About these data: all values are estimated by a machine-learned model of the named method and are neither calculated nor measured. Some random noise has been added.

For the copper(111)/B-terminated magnesium diboride (10-14) interface with O at 9.7 atoms per nm² (remark: this method has passed no lab check, and failed one on pairs that react), we find the surrogate r2SCAN+rVV10 relaxed film-substrate work of separation to be 0.9 J/m^2.
If you need the relaxed work of adhesion for an overlayer of nickel(001) on β-gallia-type gallium oxide (010) with 6.5e14 atoms/cm² of N at the buried interface (remark: this method failed a lab check: a work of adhesion's change between two substrates), surrogate r2SCAN+rVV10 gives 1.34 J/m^2.
Turning to an interface holding P at 10.5 atoms per nm² between lead(111) and Hf-terminated hafnium diboride (0001) (remark: this method has passed no lab check, and failed one on pairs that react), the surrogate r2SCAN+rVV10 impurity-modified work of separation amounts to about 1.1 J/m^2.
Note that the surrogate r2SCAN+rVV10 film-substrate work of separation (including relaxation, with the impurity remaining on the surface where it is more stable) for the ruthenium aluminide (110)/ditungsten carbide (111) interface after the addition of 2.7 atoms/nm² of B (remark: this method has passed no lab check, and failed one on pairs that react) is about 3.95 J/m^2.
Checked the surrogate DFT-r2SCAN relaxed work of separation (cost per unit area of detaching the film, with the impurity on the more favourable face) for cobalt(0001) on N-terminated molybdenum mononitride (11-20) with Cl at an areal density of 12.5 nm^-2 between them (remark: not checked against measurements) and got 1.3 J/m^2.
Note on an interface holding an amount of S equivalent to 0.81 ML between copper(111) and cuprous oxide (111) (remark: not checked against measurements): relaxed work of separation with surrogate DFT-r2SCAN is about 0.50 J/m^2.
Note on N-terminated ditantalum nitride (-12-11) coated with strontium(111), with 4.9e14 atoms/cm² of C at the boundary (remark: not checked against measurements): film-substrate work of separation (including relaxation, with the impurity remaining on the surface where it is more stable) with surrogate DFT-r2SCAN is about 1.9 J/m^2.
For the relaxed work of separation for copper(111) on tin dioxide (101) with 3.7e14 S atoms per square centimetre trapped beneath the film (remark: this method failed a lab check: a work of adhesion's change between two substrates), the surrogate r2SCAN+rVV10 value is 1.32 J/m^2.
For the separation energy per unit area (after relaxation, impurity kept on the side that minimizes the energy) for the cobalt(0001)-on-Al-terminated vanadium aluminum carbide (0001) interface carrying B impurities at 1.2e15 cm⁻² (remark: this method has passed no lab check, and failed one on pairs that react), the surrogate r2SCAN+rVV10 value is about 3.05 J/m^2.
Next is platinum silicide (111) covered first with F at a dose of 1.4e15 cm^-2 and then with molybdenum(110) (remark: not checked against measurements), where surrogate DFT-r2SCAN puts the work of separation (relaxed separated slabs minus the joined interface, per unit area, with the impurity on its preferred side) at 0.2 J/m^2.
Surrogate DFT-r2SCAN | copper(001) bonded to rock salt-type tantalum nitride (110) with 8.6e14 Cl atoms per square centimetre in between (remark: not checked against measurements) | relaxed work of adhesion | 0.6 J/m^2
According to surrogate r2SCAN+rVV10, the relaxed work of separation (cost per unit area of detaching the film, with the impurity on the more favourable face) for the tungsten(110)/calcium zirconate (001) junction incorporating 6.5 atoms of Cl per square nanometre (remark: this method failed a lab check: a work of adhesion's change between two substrates) equals 0.4 J/m^2.
Note that the surrogate r2SCAN+rVV10 interfacial work of separation for an overlayer of bismuth(0001) on palladium silicide (0001) with 9.7e14 B atoms per square centimetre at the buried interface (remark: this method has passed no lab check, and failed one on pairs that react) is 0.8 J/m^2.
Based on surrogate DFT-r2SCAN, the relaxed work of adhesion for iron(110) on titanium nitride (001) with a sheet density of 1.3e15 S atoms per cm² trapped beneath the film (remark: not checked against measurements) is estimated at 0.4 J/m^2.
For an overlayer of nickel monoaluminide (110) on thorium dioxide (111) with a sheet density of 6.3e14 Cl atoms per cm² at the buried interface (remark: this method failed a lab check: a work of adhesion's change between two substrates), the film-substrate work of separation (including relaxation, with the impurity remaining on the surface where it is more stable) expected from surrogate r2SCAN+rVV10 is 0.6 J/m^2.
If surrogate DFT-r2SCAN is used for the tin(100)/lithium oxide (111) boundary decorated with O impurities at 1.3e15 cm⁻² (remark: not checked against measurements), the resulting interfacial work of separation (both surfaces relaxed, impurity retained by the one that binds it more strongly) is 0.2 J/m^2.
